Machine-learning estimates for real and hypothetical materials (not calculations):

formula & space group & theory & remark & result \\
\hline
amorphous Si49B32Hf11Ti8 oxide & - & ML-r²SCAN+rVV10 & a learned potential made the glass & formation energy -2.94 eV/atom \\
monoclinic MgGa$_7$In$_7$SiAs$_{16}$(221) & C2 & ML-r²SCAN & - & surface energy 0.67 J/m² \\
Ba2IrPt & Cmcm & ML-r²SCAN & - & resistivity at 300 K 43.7 μΩ cm \\
Y6Zn5 & Immm & ML-r²SCAN & - & plasma frequency 2.78 eV \\
film of crystalline LaPt on a-HfO$_2$, with 7 O/nm² at the interface & - & ML-r²SCAN & a learned potential made the glass & unrelaxed work of separation 3.38 J/m² \\
amorphous 70Ga$_2$O$_3$–30Bi$_2$O$_3$ (mol%) & - & ML-r²SCAN+rVV10 & a learned potential made the glass & density 6.39 g/cm³ \\
film of Nb$_3$Al on a-ZrO$_2$, with 4.5 O/nm² at the interface & - & ML-r²SCAN & a learned potential made the glass; this method failed a lab check & effective work function 3.94 eV \\
tetragonal Sr$_5$La$_{15}$Ni$_{12}$Sn$_{40}$Ir$_4$ & P4/mbm & ML-r²SCAN & - & bulk modulus 74 GPa \\